Estimates, from a fitted model

Columns: ML-estimated elastic modulus [GPa]; ML-estimated bulk modulus [gigapascals]; ML-estimated point of fusion [kelvin]; ML-estimated maximum zone-centre phonon frequency [cm⁻¹]
Ti3Si0.8Ge0.2C2 | 330 180 2483 677
Ta0.76Zr0.24C | 490 309 3922 652
Ti3Si0.25Ge0.75C2 | 320 180 2466 679
cubic Ti0.79Al0.21N (space group Fm-3m, no. 225) | 460 288 2788 638
Cr0.3445Ta0.11CHf0.24Mo0.3055 | 400 289 2464 739
Zr6Co2Ge4C3 | 220 161 1945 566
Al6P | 100 81 966 414
Pt0.67Ir0.33 | 290 310 2133 191
Sr(HO)2 | 48 31.8 1016 3942
YSc2Cu3S7 | 90 73 1430 379
LiNi3 | 150 135 1313 376
Hf3GeC2 | 300 201 2913 626
SrAu3 | 71 78 1382 151
YAl1.82Rh3.18 | 220 167 2030 373
Fe1.45Ge2.55N0.86 | 200 157 1162 507
PN0.4635O0.4635 | 53 28.1 760 1148